Values estimated by a neural network (not calculations)

[ML-r²SCAN] CuZnIn (Imma): resistivity at 300 K = 9.6 μΩ cm
[ML-r²SCAN] Rh2WO7 (Pmm2, no. 25): resistivity at 300 K = 55 μΩ cm
[ML-r²SCAN] FeCo3 (Pmmm, no. 47): resistivity at 300 K = 3.47 μΩ cm
[ML-r²SCAN] CoPt3Ge4 (Pm, no. 6): resistivity at 300 K = 34.3 μΩ cm
[ML-GGA-PBEsol] Sr2CuPSi2 (Fmmm): resistivity at 300 K = 46.0 μΩ cm
[ML-r²SCAN] MoRu3 (P-6m2, no. 187): resistivity at 300 K = 16.3 μΩ cm
[ML-PBEsol + spin-orbit coupling] Sr2MgAg2 (Immm, no. 71): resistivity at 300 K = 17.7 μΩ cm
[ML-r²SCAN] HfSi (P63/mmc): resistivity at 300 K = 21.2 μΩ cm
[ML-r²SCAN] ZrPd2Zn3 (P4mm, no. 99): resistivity at 300 K = 20.7 μΩ cm
[ML-r²SCAN] TmLu3Sc8 (R3m, no. 160): resistivity at 300 K = 76 μΩ cm
[ML-r²SCAN] ScY2In2 (P42/mnm, no. 136): resistivity at 300 K = 125 μΩ cm
[ML-GGA-PBEsol] Sr3Fe7NiPd2 (I-4, no. 82): resistivity at 300 K = 47 μΩ cm
[ML-GGA-PBEsol] In10Tl4O3 (I4/mmm, no. 139): resistivity at 300 K = 41.2 μΩ cm
[ML-GGA-PBEsol] LiRh3 (Pm-3m, no. 221): resistivity at 300 K = 11.3 μΩ cm
[ML-GGA-PBEsol] La2NiGa2 (Cmcm): resistivity at 300 K = 130 μΩ cm
[ML-r²SCAN] La3Pd8Au (R3m, no. 160): resistivity at 300 K = 54 μΩ cm
[ML-r²SCAN] Sr4ScZn4Ag5 (P-4m2, no. 115): resistivity at 300 K = 39.6 μΩ cm
[ML-r²SCAN] PdAu4In2 (Cmmm): resistivity at 300 K = 14.7 μΩ cm
[ML-PBEsol + spin-orbit coupling] Mg2HfIn (Fm-3m, no. 225): resistivity at 300 K = 22.2 μΩ cm
[ML-r²SCAN] La3Sn6Ge6Pt17 (Fm-3m): resistivity at 300 K = 87 μΩ cm
[ML-r²SCAN] Zr2VZn (P4/mmm, no. 123): resistivity at 300 K = 82 μΩ cm
[ML-GGA-PBEsol] Mg6Sc2FeNi3Pt4 (Imm2, no. 44): resistivity at 300 K = 22.9 μΩ cm
[ML-r²SCAN] Nb10Si3Sb3 (P31m): resistivity at 300 K = 70 μΩ cm
[ML-GGA-PBEsol] Mn5CN4 (R-3m, no. 166): resistivity at 300 K = 56 μΩ cm
[ML-r²SCAN] ThMn (F-43m, no. 216): resistivity at 300 K = 57 μΩ cm
[ML-r²SCAN] Ta2Co4Mo10C5 (P21, no. 4): resistivity at 300 K = 128 μΩ cm
[ML-r²SCAN] Ti2Mn4Ga3C3 (P4mm): resistivity at 300 K = 55 μΩ cm
[ML-r²SCAN] NdPd4Ag5 (P4/mmm, no. 123): resistivity at 300 K = 8.0 μΩ cm
[ML-GGA-PBEsol] Sr3Y2Cr2Nb2O5 (Pmmn, no. 59): resistivity at 300 K = 46.2 μΩ cm
[ML-GGA-PBEsol] Na4Lu5Be5N4 (P3, no. 143): resistivity at 300 K = 14.4 μΩ cm
[ML-r²SCAN] Sc3Ta4AlV6Pt2 (P3m1, no. 156): resistivity at 300 K = 132 μΩ cm
[ML-r²SCAN] NbCoAl (Amm2, no. 38): resistivity at 300 K = 119 μΩ cm